Surrogate-model predictions

ML-estimated HSE06 run on α-quartz silicon dioxide, defect pair of Ga incorporated on the Si sublattice and vanadium at an interstitial site finished: binding energy (positive if they attract) (Ga_Si(-1) + vanadium_i(0) → Ga_Si–vanadium_i(-1)) = 0.49 eV
ML-estimated HSE06 run on carbon (No. 227), defect pair of F at an interstitial site and Ni at an interstitial site (F(i)–Ni(i)) finished: binding energy (positive if they attract) (between neutral defects) = 3.98 eV
ML-HSE06 run on β-silicon nitride, defect pair of Al incorporated on the Si sublattice and O incorporated on the N sublattice (AlSi–ON) finished: binding energy (positive if they attract) (Al_Si(-1) + O_N(-1) → Al_Si–O_N(-2)) = -0.38 eV
ML-predicted HSE06 run on BN (F-43m), Mg on B's site next to a vacancy of N finished: binding energy (positive if they attract) (Mg_B(-1) + v_N(0) → Mg_B–v_N(-1)) = 2.84 eV
ML-predicted HSE06 run on 2H-molybdenum disulphide (No. 194), defect pair of B incorporated on the Mo sublattice and C at an interstitial site (B(Mo)–C(i)) finished: binding energy (positive if they attract) (Fermi level at the valence band's top) = 2.88 eV
estimated HSE06 run on zinc-blende gallium(III) phosphide, defect pair of Mg incorporated on the Ga sublattice and Na incorporated on the Ga sublattice (MgGa–NaGa) finished: binding energy (positive if they attract) (Fermi level at the valence band's top) = 0.42 eV
ML-estimated HSE06 run on IGZO (No. 10), defect pair of Al incorporated on the In sublattice and Be at an interstitial site (Al(In)–Be(i)), an ordered alloy finished: binding energy (positive if they attract) (Fermi level at the conduction band's bottom) = 0.32 eV
surrogate HSE06 run on monoclinic zirconium dioxide, defect pair of B incorporated on the Zr sublattice and Cl at an interstitial site (B(Zr)–Cl(i)) finished: binding energy (positive if they attract) (between neutral defects) = 2.9 eV
ML-predicted HSE06 run on 3C-silicon carbide, defect pair of Re incorporated on the C sublattice and a Si vacancy (ReC–VSi) finished: binding energy (positive if they attract) (Re_C(+2) + v_Si(0) → Re_C–v_Si(+2)) = 4.68 eV
ML-HSE06 run on wurtzite gallium(III) nitride, defect pair of Y incorporated on the Ga sublattice and H at an interstitial site (Y(Ga)–H(i)) finished: binding energy (positive if they attract) (between neutral defects) = 0.54 eV
ML-predicted HSE06 run on CuAu-I ordered In0.5Ga0.5As (No. 115), defect pair of C incorporated on the In sublattice and Zr incorporated on the In sublattice (CIn–ZrIn), an ordered alloy finished: binding energy (positive if they attract) (between neutral defects) = -0.08 eV
ML-estimated HSE06 run on diamond cubic silicon, defect pair of Cu at an interstitial site and H at an interstitial site (Cu(i)–H(i)) finished: binding energy (positive if they attract) (Cu_i(+1) + H_i(-1) → Cu_i–H_i(0)) = 1.29 eV
ML-predicted HSE06 run on bixbyite In2O3 (Ia-3), Cd on In's site next to Cu on In's site finished: binding energy (positive if they attract) (Fermi level at mid-gap) = 0.34 eV
estimated HSE06 run on tetragonal STO, defect pair of Li incorporated on the Ti sublattice and Cu at an interstitial site (Li(Ti)–Cu(i)) finished: binding energy (positive if they attract) (Li_Ti(-3) + Cu_i(+2) → Li_Ti–Cu_i(-1)) = 0.88 eV
ML-predicted HSE06 run on wurtzite ZnO (P63mc), Se on O's site next to interstitial Mn finished: binding energy (positive if they attract) (Fermi level at mid-gap) = 0.17 eV
ML-estimated HSE06 run on beta-gallium(III) oxide (No. 12), defect pair of Ca incorporated on the Ga sublattice and a Ga vacancy (CaGa–VGa) finished: binding energy (positive if they attract) (Ca_Ga(-1) + v_Ga(-1) → Ca_Ga–v_Ga(-2)) = 0.02 eV
estimated HSE06 run on baddeleyite-type hafnia, defect pair of H at an interstitial site and vanadium at an interstitial site finished: binding energy (positive if they attract) (H_i(-1) + vanadium_i(-1) → H_i–vanadium_i(-2)) = 0.23 eV
surrogate HSE06 run on rutile SnO2 (P42/mnm), Lu on Sn's site next to N on O's site finished: binding energy (positive if they attract) (Lu_Sn(-1) + N_O(+2) → Lu_Sn–N_O(+1)) = 1.37 eV
ML-predicted HSE06 run on hafnium orthosilicate (No. 141), defect pair of Al incorporated on the Hf sublattice and Zr incorporated on the Si sublattice (AlHf–ZrSi) finished: binding energy (positive if they attract) (Fermi level at mid-gap) = 0.49 eV
estimated HSE06 run on α-aluminum oxide, defect pair of In incorporated on the Al sublattice and Zn incorporated on the Al sublattice (InAl–ZnAl) finished: binding energy (positive if they attract) (In_Al(-2) + Zn_Al(-1) → In_Al–Zn_Al(-3)) = -0.62 eV
ML-predicted HSE06 run on zinc-blende ZnS (F-43m), Nb on Zn's site next to interstitial Na finished: binding energy (positive if they attract) (Nb_Zn(-1) + Na_i(+1) → Nb_Zn–Na_i(0)) = 0.72 eV
ML-HSE06 run on tetragonal germania, defect pair of C at an interstitial site and Na at an interstitial site (C(i)–Na(i)) finished: binding energy (positive if they attract) (C_i(0) + Na_i(+1) + e⁻ → C_i–Na_i(0)) = 0.79 eV
ML-predicted HSE06 run on zinc-blende gallium(III) arsenide (No. 216), defect pair of La incorporated on the Ga sublattice and O incorporated on the As sublattice (LaGa–OAs) finished: binding energy (positive if they attract) (Fermi level at the valence band's top) = 1.07 eV
ML-predicted HSE06 run on zinc-blende indium(III) phosphide (No. 216), defect pair of Cu at an interstitial site and N at an interstitial site (Cu(i)–N(i)) finished: binding energy (positive if they attract) (Cu_i(+1) + N_i(+1) → Cu_i–N_i(+2)) = 0.02 eV
surrogate HSE06 run on cubic scandia (No. 206), defect pair of Br incorporated on the O sublattice and C incorporated on the O sublattice (BrO–CO) finished: binding energy (positive if they attract) (Br_O(+1) + C_O(+4) → Br_O–C_O(+5)) = -0.23 eV
ML-predicted HSE06 run on diamond-cubic Ge (Fd-3m), Ga on Ge's site next to interstitial Cr finished: binding energy (positive if they attract) (Fermi level at the conduction band's bottom) = 0.48 eV
surrogate HSE06 run on cubic gallium antimonide, defect pair of La incorporated on the Ga sublattice and S incorporated on the Sb sublattice (LaGa–SSb) finished: binding energy (positive if they attract) (between neutral defects) = 0.67 eV
ML-HSE06 run on ordered Hf0.5Zr0.5O2 (No. 7), defect pair of Ag incorporated on the Zr sublattice and C incorporated on the O sublattice (AgZr–CO), an ordered alloy finished: binding energy (positive if they attract) (Fermi level at the host's own trapped hole's level) = 2 eV
estimated HSE06 run on zinc-blende ZnSe (F-43m), Zr on Zn's site next to interstitial Fe finished: binding energy (positive if they attract) (Zr_Zn(+1) + Fe_i(0) → Zr_Zn–Fe_i(+1)) = 0.36 eV
ML-predicted HSE06 run on anatase titania (No. 141), defect pair of Cu incorporated on the Ti sublattice and antisite Ti on the O sublattice (CuTi–TiO) finished: binding energy (positive if they attract) (between neutral defects) = 7.27 eV
ML-HSE06 run on zinc-blende AlAs (F-43m), Na on Al's site next to interstitial Li finished: binding energy (positive if they attract) (Fermi level at the conduction band's bottom) = 1.06 eV
ML-predicted HSE06 run on zinc-blende Si0.5Ge0.5, defect pair of N incorporated on the Si sublattice and Ni at an interstitial site (N(Si)–Ni(i)), an ordered alloy finished: binding energy (positive if they attract) (N_Si(+1) + Ni_i(0) → N_Si–Ni_i(+1)) = 0.39 eV